| Formula | Theory | Remark | Mass density ρm [g/cc] |
|---|---|---|---|
| amorphous zirconium lanthanum tantalum strontium oxide (La/(Zr+La+Ta+Sr) = 0.23, Ta/(Zr+La+Ta+Sr) = 0.2, Sr/(Zr+La+Ta+Sr) = 0.08) | ML-r2SCAN+rVV10 | a learned potential made the glass | 6.18 |
| amorphous aluminum sodium titanium oxide (Na/(Al+Na+Ti) = 0.28, Ti/(Al+Na+Ti) = 0.18) | ML-r2SCAN+rVV10 | a learned potential made the glass | 2.91 |
| amorphous Bi39Al29W24Ba8 oxide | ML-r2SCAN+rVV10 | a learned potential made the glass | 6.45 |
| a-SiBZrON (31.3 at.% Si, 4.5 at.% B, 4.9 at.% Zr, 20.2 at.% O and 39.2 at.% N) | ML-r2SCAN+rVV10 | a learned potential made the glass | 3.14 |
| amorphous Hf63Al37 oxynitride with 21% N | ML-r2SCAN+rVV10 | a learned potential made the glass | 7.81 |
| Fe-P-Co-B metallic glass (20 at.% P, 18 at.% Co and 8 at.% B, balance Fe) | ML-DFT-r2SCAN | a learned potential made the glass | 7.16 |
| amorphous tin zinc zirconium indium oxide (Zn/(Sn+Zn+Zr+In) = 0.26, Zr/(Sn+Zn+Zr+In) = 0.21, In/(Sn+Zn+Zr+In) = 0.16) | ML-r2SCAN+rVV10 | a learned potential made the glass | 6.19 |
| amorphous silicon aluminum zinc lanthanum oxide (Al/(Si+Al+Zn+La) = 0.29, Zn/(Si+Al+Zn+La) = 0.14, La/(Si+Al+Zn+La) = 0.09) | ML-r2SCAN+rVV10 | a learned potential made the glass | 3.25 |
| a-Te-Si-As (19 at.% Si and 8 at.% As, balance Te) | ML-r2SCAN+rVV10 | a learned potential made the glass | 4.93 |
| amorphous Si42Zr30La28 oxynitride with 6% N | ML-r2SCAN+rVV10 | a learned potential made the glass | 4.60 |
| amorphous zirconium silicon magnesium titanium oxide (Si/(Zr+Si+Mg+Ti) = 0.38, Mg/(Zr+Si+Mg+Ti) = 0.14, Ti/(Zr+Si+Mg+Ti) = 0.1) | ML-r2SCAN+rVV10 | a learned potential made the glass | 3.80 |
| amorphous Sn50S40Te10 | ML-r2SCAN+rVV10 | a learned potential made the glass | 4.88 |
| a-S-Sb-Ge (17 at.% Sb and 17 at.% Ge, balance S) | ML-r2SCAN+rVV10 | a learned potential made the glass | 3.21 |
| a-Si-Ni (32 at.% Ni, balance Si) | ML-DFT-r2SCAN | a learned potential made the glass | 4.73 |
| Co-B-Zr metallic glass (20 at.% B and 8 at.% Zr, balance Co) | ML-DFT-r2SCAN | a learned potential made the glass | 8.13 |
| amorphous S15Mg10Te75 | ML-r2SCAN+rVV10 | a learned potential made the glass | 5.18 |
| a-S-Te-Ge (34 at.% Te and 28 at.% Ge, balance S) | ML-r2SCAN+rVV10 | a learned potential made the glass | 4.09 |
| a-Se-As-S (30 at.% As and 23 at.% S, balance Se) | ML-r2SCAN+rVV10 | a learned potential made the glass | 3.89 |
| amorphous Ga57Si22Zn21 oxide | ML-r2SCAN+rVV10 | a learned potential made the glass | 4.47 |
| amorphous Fe65B28Hf7 | ML-DFT-r2SCAN | a learned potential made the glass | 8.14 |
| amorphous Hf66Fe14Y13Sc7 oxide | ML-r2SCAN+rVV10 | a learned potential made the glass | 8.16 |
| amorphous Fe66B13Co13Mo8 | ML-DFT-r2SCAN | a learned potential made the glass | 7.89 |
| amorphous titanium niobium oxide (Nb/(Ti+Nb) = 0.45) | ML-r2SCAN+rVV10 | a learned potential made the glass | 4.21 |
| a-Ge-Se-Sn (23 at.% Se and 7 at.% Sn, balance Ge) | ML-r2SCAN+rVV10 | a learned potential made the glass | 5.20 |